# Values estimated by a neural network for materials that may not exist

PtNa₂C₂ in No. 164, at 300 K
functional: ML-r2SCAN
isotopically pure lattice thermal conductivity: 8.9 W/(m K)

BiNa₃Te₃ in No. 15
functional: ML-r2SCAN+rVV10
shear modulus: 11.6 GPa

MgCaB in No. 129
functional: ML-LDA
energy of formation: -0.13 eV/atom

fcc copper, isolated Pt solute atom
functional: ML-r2SCAN
heat of solution from its element: -0.59 eV

germanium monosulfide (GeS) in No. 62, Ga-for-Ge substitution
functional: ML-r2SCAN+rVV10 with HSE06 band edges
remark: further charges may be stable
transition level above valence band (+1/0): 0.38 eV

film of cubic Ni(111) on hexagonal Ru(0001), coincidence cell 2
functional: ML-r2SCAN+rVV10
remark: this method failed a lab check
work of separation: 5.17 J/m²

CuLa₂Ge₂ in No. 166
functional: ML-r2SCAN
plasma frequency: 2.55 eV

PbSb₂O₄ in No. 135
functional: ML-r2SCAN
mean linear thermal expansion at 300 K: 12.1 ppm/K